Estimated by a model fitted to DFT

compound & case & functional & remark & result \\
\hline
monoclinic ZrO2 & Sc on Zr's site next to W on Zr's site & ML-estimated HSE06 & shallow levels aren't counted & transition level below conduction band (-1/-2) 0.21 eV \\
β-SiC & Mn on C's site next to interstitial Cr & estimated HSE06 & shallow levels aren't counted & transition level below conduction band (+2/+1) 1.41 eV \\
monoclinic Ga2O3 & nearest-neighbor pair of an Y_Ga substitution and Li in place of one Ga atom & surrogate HSE06 & shallow levels aren't counted & CBM-referenced depth of ε(+1/0) 3.18 eV \\